Properties predicted by machine learning for materials that may not exist:

With ML-DFT (r2SCAN), we obtain for Lu3SiNi2Sn3 (Pmma, No. 51) an imaginary part of the dielectric constant at a wavelength of 633 nm of 20.3. Calculations on Sc4RhPd3 (P-4m2, No. 115) with ML-DFT (r2SCAN) yield an imaginary part of the dielectric constant at a wavelength of 633 nm of 7.5. With ML-DFT (r2SCAN), we obtain for Ta4TiRhC2 (Amm2, No. 38) an imaginary part of the dielectric constant at a wavelength of 633 nm of 23.8. With ML-DFT (r2SCAN), we obtain for La2Ga4Cu3Rh2Au3 (Cm, No. 8) an imaginary part of the dielectric constant at a wavelength of 633 nm of 17.2. With ML-DFT (r2SCAN), we obtain for Mg22Zn13Ge6Pd2 (P3, No. 143) an imaginary part of the dielectric constant at a wavelength of 633 nm of 33.8. With ML-DFT (r2SCAN), we obtain for Hf3Ni2TiAl3 (P-62m) an imaginary part of the dielectric constant at a wavelength of 633 nm of 24.5. Calculations on Ce4Cr3Ni9Ir3Pt (I-4m2) with ML-DFT (r2SCAN) yield an imaginary part of the dielectric constant at a wavelength of 633 nm of 30.0. Calculations on O2Zn2Ga (P-3m1, No. 164) with ML-DFT (r2SCAN) yield an imaginary part of the dielectric constant at a wavelength of 633 nm of 3.5. With ML-DFT (r2SCAN), we obtain for InZnGa (Pnma) an imaginary part of the dielectric constant at a wavelength of 633 nm of 31.3. Calculations on CaIr4Sn6 (I-42m, No. 121) with ML-DFT (r2SCAN) yield an imaginary part of the dielectric constant at a wavelength of 633 nm of 11.4. Calculations on ZrTa2Ge (Cmcm, No. 63) with ML-DFT (r2SCAN) yield an imaginary part of the dielectric constant at a wavelength of 633 nm of 22.2. With ML-DFT (r2SCAN), we obtain for Ti2CCr (P4/mmm, No. 123) an imaginary part of the dielectric constant at a wavelength of 633 nm of 18.3. With ML-DFT (r2SCAN), we obtain for Zr4AlSN2 (P-6m2, No. 187) an imaginary part of the dielectric constant at a wavelength of 633 nm of 18.9. With ML-DFT (r2SCAN), we obtain for Sr6Li20Ca9Sc3Ti2 (P-6m2, No. 187) an imaginary part of the dielectric constant at a wavelength of 633 nm of 5.5. Calculations on Ba2Ni2Zn (R-3m, No. 166) with ML-r2SCAN+rVV10 yield an imaginary part of the dielectric constant at a wavelength of 633 nm of 12.0. Calculations on Cr8GaSn2 (C2/m) with ML-DFT (r2SCAN) yield an imaginary part of the dielectric constant at a wavelength of 633 nm of 21.3.